Estimates, from a fitted model

Columns: ML-estimated incompressibility [GPa]; ML-estimated enthalpy of formation ΔH_f [eV/at.]
NbCrMo 240 -0.03
CaNi₂BiAsP₂ 90 -0.56
Dy₂BiPt₂ 110 -1.11
molybdenum dinitride (MoN₂) 330 -0.25
La₀.₁Yb₀.₉Sn₃ 53 -0.51
YTiBr₃ 21 -1.78
MnGe(OH)₆ 64 -1.41
TbHfP₃O₁₁ 90 -3.12
NaGaGe₅Bi₆O₂₁ 70 -1.67
Tl₂Sn₂Se₅ (#15) 22 -0.42
H₃Sm(PO₄)₂ 59 -2.41
CaReH₉ 29 -0.20
SnAl 56 0.01
Yb₃MnAg₂I₄Cl₉ 23 -1.65
Tb₃NbO₇ 140 -3.63
Rb0.98Ba0.02 2.5 -0.01